Neural-network predictions for possibly hypothetical materials (not calculations)

Within ML-r2SCAN with hybrid band edges, an InP channel with an amorphous Sc2Ti2O7 dielectric (remark: a learned potential made the glass; this method failed a lab check) is found to have an electron barrier of 1.7 eV. Within ML-r2SCAN with hybrid band edges, a 4H-SiC channel with an amorphous Zr0.9La0.1O1.95 dielectric (remark: a learned potential made the glass; this method failed a lab check) is found to have an electron barrier of 0.3 eV. Within ML-r2SCAN with hybrid band edges, amorphous Ga2Ge2O7 on 4H-SiC (remark: a learned potential made the glass; this method failed a lab check) is found to have an electron barrier of -0.5 eV. amorphous Ta0.8Lu0.2O1.97N0.22 on 4H-SiC was studied in ML-r2SCAN with hybrid band edges (remark: a learned potential made the glass; this method failed a lab check), where its electron barrier equals 0.1 eV. a monolayer MoSe2 channel with an amorphous Ho2O3 dielectric was studied in ML-r2SCAN with hybrid band edges (remark: a learned potential made the glass; this method failed a lab check; 4f levels left out), where its electron barrier equals 2.8 eV. a 4H-SiC channel with an amorphous Si0.8B0.2O1.38N0.35 dielectric was studied in ML-r2SCAN with hybrid band edges (remark: a learned potential made the glass; this method failed a lab check), where its electron barrier equals 3.0 eV. amorphous Zr0.9Ga0.1O1.95 on GaN was studied in ML-r2SCAN with hybrid band edges (remark: a learned potential made the glass; this method failed a lab check), where its electron barrier equals 1.4 eV. a 4H-SiC channel with an amorphous La0.6Ga0.4O1.5 dielectric was studied in ML-r2SCAN with hybrid band edges (remark: a learned potential made the glass; this method failed a lab check), where its electron barrier equals 0.1 eV. an InAlAs2 channel with an amorphous PtO2 dielectric was studied in ML-r2SCAN with hybrid band edges (remark: a learned potential made the glass; this method failed a lab check), where its electron barrier equals 0.8 eV. a Ga2AsSb channel with an amorphous HfO2 dielectric was studied in ML-r2SCAN with hybrid band edges (remark: a learned potential made the glass; this method failed a lab check), where its electron barrier equals 2.5 eV. a GaN channel with an amorphous Si0.8Ho0.2O1.9 dielectric was studied in ML-r2SCAN with hybrid band edges (remark: a learned potential made the glass; this method failed a lab check; 4f levels left out), where its electron barrier equals 3.5 eV. Within ML-r2SCAN with hybrid band edges, a monolayer MoS2 channel with an amorphous NdO0.91N0.39 dielectric (remark: a learned potential made the glass; this method failed a lab check; 4f levels left out) is found to have an electron barrier of 2.2 eV. amorphous Ta0.6Si0.4O2.3 on GaN was studied in ML-r2SCAN with hybrid band edges (remark: a learned potential made the glass; this method failed a lab check), where its electron barrier equals 1.7 eV. Within ML-r2SCAN with hybrid band edges, a Ge channel with an amorphous Al2Zn2O5 dielectric (remark: a learned potential made the glass; this method failed a lab check) is found to have an electron barrier of 1.4 eV. Within ML-r2SCAN with hybrid band edges, a GaN channel with an amorphous Nb0.9In0.1O2.4 dielectric (remark: a learned potential made the glass; this method failed a lab check) is found to have an electron barrier of 0.7 eV. a Ge channel with an amorphous P0.5Zr0.5O1.37N0.59 dielectric was studied in ML-r2SCAN with hybrid band edges (remark: a learned potential made the glass; this method failed a lab check), where its electron barrier equals 2.4 eV. Within ML-r2SCAN with hybrid band edges, amorphous Si0.9Pr0.1O1.19N0.51 on 4H-SiC (remark: a learned potential made the glass; this method failed a lab check; 4f levels left out) is found to have an electron barrier of 2.3 eV. a SiGe channel with an amorphous Ti0.8B0.2O1.38N0.35 dielectric was studied in ML-r2SCAN with hybrid band edges (remark: a learned potential made the glass; this method failed a lab check), where its electron barrier equals 0.4 eV. Within ML-r2SCAN with hybrid band edges, a GaN channel with an amorphous Sc0.8In0.2O1.5 dielectric (remark: a learned potential made the glass; this method failed a lab check) is found to have an electron barrier of 0.7 eV. Within ML-r2SCAN with hybrid band edges, a 4H-SiC channel with an amorphous Al0.5Ti0.5O1.27N0.32 dielectric (remark: a learned potential made the glass; this method failed a lab check) is found to have an electron barrier of -0.4 eV. Within ML-r2SCAN with hybrid band edges, amorphous Zr0.6Ba0.4O1.6 on GaN (remark: a learned potential made the glass; this method failed a lab check) is found to have an electron barrier of 1.8 eV. a GaN channel with an amorphous B0.5Sc0.5O1.71Ca0.19 dielectric was studied in ML-r2SCAN with hybrid band edges (remark: a learned potential made the glass; this method failed a lab check), where its electron barrier equals 2.7 eV. a monolayer MoS2 channel with an amorphous Sc0.7Zn0.3O1.35 dielectric was studied in ML-r2SCAN with hybrid band edges (remark: a learned potential made the glass; this method failed a lab check), where its electron barrier equals 2.5 eV. Within ML-r2SCAN with hybrid band edges, a 4H-SiC channel with an amorphous Be0.9Si0.1O1.1 dielectric (remark: a learned potential made the glass; this method failed a lab check) is found to have an electron barrier of 2.2 eV. a GaN channel with an amorphous Ti0.7N0.3O2.15 dielectric was studied in ML-r2SCAN with hybrid band edges (remark: a learned potential made the glass; this method failed a lab check), where its electron barrier equals 0.8 eV. a 4H-SiC channel with an amorphous Zn0.6Hf0.4O1.4 dielectric was studied in ML-r2SCAN with hybrid band edges (remark: a learned potential made the glass; this method failed a lab check), where its electron barrier equals -0.5 eV. a GaN channel with an amorphous Hf0.8Ba0.2O1.8 dielectric was studied in ML-r2SCAN with hybrid band edges (remark: a learned potential made the glass; this method failed a lab check), where its electron barrier equals 2.0 eV. amorphous Al0.8Sc0.2O1.5 on Ga2AsP was studied in ML-r2SCAN with hybrid band edges (remark: a learned potential made the glass; this method failed a lab check), where its electron barrier equals 2.0 eV. Within ML-r2SCAN with hybrid band edges, a GaN channel with an amorphous Y0.7Hf0.3O1.65 dielectric (remark: a learned potential made the glass; this method failed a lab check) is found to have an electron barrier of 1.6 eV. amorphous Mg0.6La0.4O1.2 on Si was studied in ML-r2SCAN with hybrid band edges (remark: a learned potential made the glass; this method failed a lab check), where its electron barrier equals 1.7 eV. a Si channel with an amorphous Ca0.5Dy0.5O0.76N0.33 dielectric was studied in ML-r2SCAN with hybrid band edges (remark: a learned potential made the glass; this method failed a lab check; 4f levels left out), where its electron barrier equals 0.7 eV. a monolayer MoS2 channel with an amorphous Ta0.6La0.4O1.8N0.2 dielectric was studied in ML-r2SCAN with hybrid band edges (remark: a learned potential made the glass; this method failed a lab check), where its electron barrier equals 2.2 eV.